compound & theory & remark & zero-frequency dielectric constant \\
\hline
amorphous hafnium bismuth oxynitride (Bi/(Hf+Bi) = 0.37, N/(N+O) = 0.35) & ML-r²SCAN & a learned potential made the glass & 26 \\
a-Ta$_{0.49}$Y$_{0.46}$Hf$_{0.05}$O$_{2.02}$ & ML-r²SCAN & a learned potential made the glass & 19 \\
a-Zr$_{0.34}$La$_{0.24}$W$_{0.24}$Ti$_{0.18}$O$_{2.12}$ & ML-r²SCAN & a learned potential made the glass & 20 \\
a-Se$_{0.39}$Te$_{0.32}$Ge$_{0.29}$ & ML-r²SCAN & a learned potential made the glass & 14 \\
amorphous Al49Ta37Hf14 oxide & ML-r²SCAN & a learned potential made the glass & 13 \\
a-Si$_{0.84}$Ga$_{0.11}$Ge$_{0.05}$O$_{1.94}$ & ML-r²SCAN & a learned potential made the glass & 4.2 \\
amorphous aluminum zirconium calcium silicon oxynitride (Zr/(Al+Zr+Ca+Si) = 0.19, Ca/(Al+Zr+Ca+Si) = 0.16, Si/(Al+Zr+Ca+Si) = 0.11, N/(N+O) = 0.4) & ML-r²SCAN & a learned potential made the glass & 13 \\
a-Sn$_{0.66}$Al$_{0.16}$In$_{0.1}$Zn$_{0.08}$O$_{1.79}$ & ML-r²SCAN & a learned potential made the glass & 14 \\
amorphous Zn78Al14Sr6Sn2 oxide & ML-r²SCAN & a learned potential made the glass & 12 \\
amorphous Y70Al11Zr10Hf9 oxynitride with 37% N & ML-r²SCAN & a learned potential made the glass & 21 \\
amorphous Si41Mo41Al18 oxide & ML-r²SCAN & a learned potential made the glass & 6.4 \\
a-Nb$_{0.86}$B$_{0.14}$O$_{2.36}$ & ML-r²SCAN & a learned potential made the glass & 21 \\
a-Si$_{0.53}$B$_{0.3}$W$_{0.17}$O$_{2.02}$ & ML-r²SCAN & a learned potential made the glass & 4.6 \\
a-Hf$_{0.53}$La$_{0.27}$Sc$_{0.2}$O$_{1.77}$ & ML-r²SCAN & a learned potential made the glass & 21 \\
amorphous silicon-boron-nitrogen-hydrogen (20 at.% Si, 30 at.% B, 33 at.% N and 17 at.% H, density 2.636 g/cm³) & ML-r²SCAN & a learned potential made the glass & 10 \\
amorphous Al23As36Ta5Se36 & ML-r²SCAN & a learned potential made the glass & 12 \\
a-Si$_{0.42}$B$_{0.32}$Y$_{0.26}$ (density 2.160 g/cm³) & ML-r²SCAN & a learned potential made the glass & 18 \\
a-In$_{0.31}$W$_{0.31}$Zn$_{0.26}$Ge$_{0.12}$O$_{1.9}$ & ML-r²SCAN & a learned potential made the glass & 13 \\
amorphous silicon aluminum oxynitride (Al/(Si+Al) = 0.4, N/(N+O) = 0.41) & ML-r²SCAN & a learned potential made the glass & 8 \\
amorphous silicon hafnium oxynitride (Hf/(Si+Hf) = 0.15, N/(N+O) = 0.17) & ML-r²SCAN & a learned potential made the glass & 5.9 \\
a-Si$_{0.6}$Zr$_{0.4}$O$_2$ & ML-r²SCAN & a learned potential made the glass & 8 \\
a-Si$_{0.57}$Ge$_{0.37}$B$_{0.06}$O$_{1.97}$ & ML-r²SCAN & a learned potential made the glass & 4.4 \\
a-Nb$_{0.63}$La$_{0.23}$Pb$_{0.14}$O$_{2.06}$ & ML-r²SCAN & a learned potential made the glass & 23 \\
a-Si$_{0.56}$Nb$_{0.18}$Hf$_{0.14}$Zr$_{0.12}$O$_{2.09}$ & ML-r²SCAN & a learned potential made the glass & 8 \\
amorphous silicon lanthanum oxynitride (La/(Si+La) = 0.18, N/(N+O) = 0.36) & ML-r²SCAN & a learned potential made the glass & 9 \\
amorphous Si51Sr29Co20 oxide & ML-r²SCAN & a learned potential made the glass & 8 \\
a-In$_{0.59}$Zn$_{0.32}$Hf$_{0.09}$O$_{1.39}$ & ML-r²SCAN & a learned potential made the glass & 16 \\
a-Zr$_{0.35}$La$_{0.29}$Hf$_{0.2}$Si$_{0.16}$O$_{1.86}$ & ML-r²SCAN & a learned potential made the glass & 20 \\
a-Si$_{0.42}$Ge$_{0.26}$Te$_{0.17}$Se$_{0.15}$ & ML-r²SCAN & a learned potential made the glass & 15 \\
a-Te$_{0.45}$Ga$_{0.28}$W$_{0.21}$Se$_{0.06}$ & ML-r²SCAN & a learned potential made the glass & 17 \\
a-Ge$_{0.4}$Te$_{0.36}$Sn$_{0.24}$ & ML-r²SCAN & a learned potential made the glass & 37 \\
a-Te$_{0.53}$Si$_{0.32}$Se$_{0.15}$ & ML-r²SCAN & a learned potential made the glass & 9 \\